a-In$_{0.63}$Zn$_{0.19}$Sn$_{0.18}$O$_{1.495}$ | ML-r2SCAN+rVV10 (remark: a learned potential made the glass) | dens. 6.67 g/cm3
Ca$_{3}$AsN(100) (Pnma) deposited on MoTe$_{2}$(0001) (P6$_{3}$/mmc) | ML-r2SCAN+rVV10 with HSE06 band edges | valence band offset (Ca$_{3}$AsN relative to MoTe$_{2}$) 0.89 eV
MgCuSiTe$_{4}$Au (C2/c, #15) | ML-r2SCAN+rVV10 | m$_{e}$* 0.36 mₑ
MnRh3Sb4 (Pmna), (010) surface | ML-r2SCAN+rVV10 | electron work function 4.72 eV
a-Al$_{2}$O$_{3}$–Au$_{3}$Ba interface, with 4.5 O/nm² at the interface | ML-DFT (r2SCAN) (remark: a learned potential made the glass; this method failed a lab check) | WF_eff 4.42 eV
Mg2(BO3)(OH) (P21), (100) surface | ML-r2SCAN+rVV10 | ionization potential 6.27 eV
a-Al$_{2}$O$_{3}$–MnTa interface, with 2 O/nm² at the interface | ML-DFT (r2SCAN) (remark: a learned potential made the glass) | unrelaxed work of separation 2.61 J/m²
ZnGa$_{2}$Te$_{4}$(001) (I$\bar{4}$) deposited on ZnGeN$_{2}$(010) (Pna2$_{1}$) | ML-r2SCAN+rVV10 with HSE06 band edges | valence band offset (ZnGa$_{2}$Te$_{4}$ relative to ZnGeN$_{2}$) 1.15 eV
B$_{2}$BiSb (I$\bar{4}$2d, #122), native antimony interstitial | ML-hybrid DFT (HSE06) (remark: further charges may be stable) | (0/−1) level relative to the valence band maximum 0.51 eV
HgMgCuTlSe$_{4}$ (102) (I$\bar{4}$, #82) | ML-DFT (r2SCAN) | surface energy per unit area 0.35 J/m²
amorphous Sb25Ga11Ge9Te51Se4 | ML-hybrid DFT (HSE06) (remark: a learned potential made the glass) | predicted electronic gap not counting tail states 1.36 eV
amorphous SiO$_{2}$/HfO$_{2}$ gate stack with 50% Lu–50% Ti oxide dipole layer | ML-DFT (r2SCAN) (remark: a learned potential made the glass; this method failed a lab check; the HfO2 is largely crystalline) | ΔV$_{T}$ -0.091 V